Estimates, from a fitted model

For each compound: ML-estimated Young's modulus [GPa]; ML-estimated volume per atom [Å³]; ML-estimated volume modulus [GPa]; ML-estimated enthalpy of formation [eV/atom]
Ti2AlC0.75N0.25: 276 13.63 149 -0.84
intermetallic Fe0.9Co0.1: 200 11.85 157 -0.02
Li6Ta4S25: 41.3 20.3 25.5 -0.87
Ti0.4Hf0.6C0.14N0.77: 409 11.38 259 -1.77
TeSO4: 49.9 14.47 36.5 -1.23
zirconium calcium copper oxide Zr4CaCu3O12: 234 11.24 190 -2.86
Hg0.3Zn0.7GeO3: 118 11.79 127 -1.73
Sr0.92Sb1.2Ni4Ge10.8: 120 17.49 102 -0.26
magnesium yttrium antimonide Mg2.81Y0.19Sb2: 45.5 26.5 40.8 -0.53
intermetallic Hf0.1Ti0.9: 120 18.08 103 -0.04
aluminum nickel nitride Al5Ni4N: 205 11.99 154 -0.65
CuGePd: 114 13.96 138 -0.32
HfRh0.05Nb0.95TaTiZrC5: 454 11.68 252 -0.92
CaCo1.814Pd0.0112Ni0.0448As2: 110 16.54 68 -0.63
Se0.5Mn2.5: 128 14.38 86 -0.24
Ta0.43Ti0.36V0.21C0.7N0.3: 459 10.45 287 -1.02